A fitted model's guesses for possibly hypothetical materials

Task: estimate the ML-HSE06 with spin–orbit coupling result for the CdTe0.875S0.125/Mg0.6875Zn0.3125Te interface (substrate: MgS0.3125Te0.6875(001)) (remark: this method failed a lab check).
Answer: hole barrier from the first layer into the second layer 0.48 eV

Q: What does ML-HSE06 with spin–orbit coupling give for the InSb0.125As0.875/Hg0.3125Cd0.5625Mg0.125S interface (substrate: In0.0625Ga0.9375Sb(001)) (remark: this method failed a lab check)?
A: The hole barrier from the first layer into the second layer is 1.02 eV.

Task: estimate the ML-HSE06 with spin–orbit coupling result for the Ge/Ga0.9375Al0.0625As interface (substrate: GaAs0.5Sb0.5(001)) (remark: this method failed a lab check).
Answer: hole barrier from the first layer into the second layer 0.53 eV

Task: estimate the ML-HSE06 with spin–orbit coupling result for the Cd0.3125Zn0.6875Se/In0.5Al0.5P interface (substrate: In0.25Ga0.75As(110)) (remark: this method failed a lab check).
Answer: hole barrier from the first layer into the second layer -0.23 eV

Q: What does ML-HSE06 with spin–orbit coupling give for the InAs/Cd0.625Mg0.375S0.5Se0.5 interface (substrate: GaAs(001)) (remark: this method failed a lab check)?
A: The hole barrier from the first layer into the second layer is 1.57 eV.

Q: What does ML-HSE06 with spin–orbit coupling give for the Ge0.46875Si0.53125/Ge0.75Si0.25 interface (substrate: Si0.5Ge0.5(001)) (remark: this method failed a lab check)?
A: The hole barrier from the first layer into the second layer is -0.28 eV.

Q: What does ML-HSE06 with spin–orbit coupling give for the In0.25Al0.125Ga0.625As/Al0.875Ga0.125As0.6875Sb0.3125 interface (substrate: AlAs(001)) (remark: this method failed a lab check)?
A: The hole barrier from the first layer into the second layer is -0.06 eV.

Q: What does ML-HSE06 with spin–orbit coupling give for the Ga0.6875In0.3125Sb/Hg0.6875Zn0.25Cd0.0625Se interface (substrate: Hg0.0625Zn0.9375Te(001)) (remark: this method failed a lab check)?
A: The hole barrier from the first layer into the second layer is 0.91 eV.

Q: What does ML-HSE06 with spin–orbit coupling give for the Ge0.875Si0.125/Ge0.4375Si0.5625 interface (substrate: Si0.6875Ge0.3125(001)) (remark: this method failed a lab check)?
A: The hole barrier from the first layer into the second layer is 0.47 eV.

Q: What does ML-HSE06 with spin–orbit coupling give for the Zn0.4375Cd0.5Mg0.0625S0.125Te0.875/Al0.5In0.5Sb interface (substrate: GaSb(001)) (remark: this method failed a lab check)?
A: The hole barrier from the first layer into the second layer is -0.73 eV.

Task: estimate the ML-HSE06 with spin–orbit coupling result for the MgTe0.625S0.375/Al0.375Ga0.625As0.0625Sb0.9375 interface (substrate: InAs(001)) (remark: this method failed a lab check).
Answer: hole barrier from the first layer into the second layer -1.47 eV

Task: estimate the ML-HSE06 with spin–orbit coupling result for the Al0.625In0.375As/InAs interface (substrate: Zn0.5625Cd0.4375Se(001)) (remark: this method failed a lab check).
Answer: hole barrier from the first layer into the second layer -0.49 eV

Q: What does ML-HSE06 with spin–orbit coupling give for the Mg0.3125Hg0.6875Se/InP interface (substrate: InP(001)) (remark: this method failed a lab check)?
A: The hole barrier from the first layer into the second layer is 0.02 eV.

Task: estimate the ML-HSE06 with spin–orbit coupling result for the In0.0625Ga0.9375As0.875Sb0.125/In0.8125Al0.125Ga0.0625As interface (substrate: In0.375Al0.625As(001)) (remark: this method failed a lab check).
Answer: hole barrier from the first layer into the second layer 0.12 eV

Task: estimate the ML-HSE06 with spin–orbit coupling result for Hg0.375Cd0.625S0.3125Te0.6875/InSb on Hg0.625Zn0.375Te(001) (remark: this method failed a lab check).
Answer: hole barrier from the first layer into the second layer -0.72 eV

Task: estimate the ML-HSE06 with spin–orbit coupling result for the In0.25Al0.6875Ga0.0625As0.75P0.25/Al0.4375In0.5625As interface (substrate: GaP0.3125Sb0.6875(001)) (remark: this method failed a lab check).
Answer: hole barrier from the first layer into the second layer -0.08 eV

Q: What does ML-HSE06 with spin–orbit coupling give for Mg0.375Zn0.625O/Al0.5625Ga0.4375N on In0.3125Ga0.6875N(0001) (remark: this method failed a lab check)?
A: The hole barrier from the first layer into the second layer is -0.07 eV.

Q: What does ML-HSE06 with spin–orbit coupling give for the Zn0.0625Cd0.9375Se0.9375Te0.0625/In0.125Ga0.875As0.3125Sb0.6875 interface (substrate: InP(110)) (remark: this method failed a lab check)?
A: The hole barrier from the first layer into the second layer is -1.26 eV.

Task: estimate the ML-HSE06 with spin–orbit coupling result for Al0.375Ga0.625As/In0.375Ga0.625As0.5625P0.4375 on GaAs(001) (remark: this method failed a lab check).
Answer: hole barrier from the first layer into the second layer -0.10 eV

Task: estimate the ML-HSE06 with spin–orbit coupling result for the Ga0.875Al0.125As/AlSb interface (substrate: Al0.5Ga0.5As(001)) (remark: this method failed a lab check).
Answer: hole barrier from the first layer into the second layer -0.78 eV

Task: estimate the ML-HSE06 with spin–orbit coupling result for the Cd0.9375Zn0.0625Te/In0.25Al0.625Ga0.125Sb interface (substrate: CdTe(001)) (remark: this method failed a lab check).
Answer: hole barrier from the first layer into the second layer -0.57 eV

Q: What does ML-HSE06 with spin–orbit coupling give for the In0.5Ga0.5As0.0625Sb0.9375/Al0.9375Ga0.0625As0.625Sb0.375 interface (substrate: InAs(110)) (remark: this method failed a lab check)?
A: The hole barrier from the first layer into the second layer is 0.77 eV.

Q: What does ML-HSE06 with spin–orbit coupling give for InAs0.875Sb0.125/InP0.625Sb0.375 on AlSb(001) (remark: this method failed a lab check)?
A: The hole barrier from the first layer into the second layer is -0.05 eV.

Task: estimate the ML-HSE06 with spin–orbit coupling result for the Ga0.875Al0.125Sb/InSb0.375P0.625 interface (substrate: GaSb(001)) (remark: this method failed a lab check).
Answer: hole barrier from the first layer into the second layer 0.33 eV